A fitted model's guesses for possibly hypothetical materials (not calculations).

Calculations on a TiAl (001) (P4/mmm)/ZnF₂ (110) (P4₂/mnm) junction with ML-r2SCAN+rVV10 (remark: this method failed a lab check) yield a separation work of 2.3 J/m^2.
Calculations on a Ca (100) (Fm-3m)/CaI₂ (0001) (P-3m1) junction with ML-r2SCAN+rVV10 (remark: this method failed a lab check) yield a separation work of 0.2 J/m^2.
With ML-r2SCAN+rVV10, we obtain for a LaOCl (001) (P4/nmm)/Si (100) (Fd-3m) junction, fit 4 (remark: this method failed a lab check) a separation work of 0.4 J/m^2.
Calculations on Fm-3m BaF2(110) on R-3c Al2O3(11-23) with ML-r2SCAN+rVV10 (remark: this method failed a lab check) yield a separation work of 1.4 J/m^2.